Rough figures, taken from calculations and perturbed at random.

Estimated transition level above valence band (+4/+2) for the strontium–sulfur complex (Sr_Hf–S_O) in monoclinic hafnium dioxide (P21/c, No. 14) (remark: S_O–Sr_Hf(+4) may not be converged) (approximate HSE06): about 1.16 eV.
Q: What is the approximate r²SCAN segregation energy at the deepest site for platinum in gold at 850 K? A: about 0.05 eV.
The predicted electron barrier from the lower sheet into the upper for WSi2N4 on HfSe2, using approximate r²SCAN+rVV10 with HSE06 band edges, is 1.75 eV.
Within the approximate r²SCAN+rVV10 with HSE06 band edges approximation, the conduction offset (film less substrate) for hexagonal CdS(10-10)/orthorhombic BaTiO3(100) takes the value about 0.4 eV.
Approximate HSE06 + SOC hole barrier from the first layer into the second for the interface of In0.9375Ga0.0625As0.375P0.625 with In0.5Al0.5As, strained to InP (001): about 0.03 eV.
In the approximate r²SCAN description of the hydrogen–vacancy complex (H_i–Va_Ge) in diamond-cubic germanium (Fd-3m, No. 227), the transition level above valence band (-1/-2) is 0.24 eV.
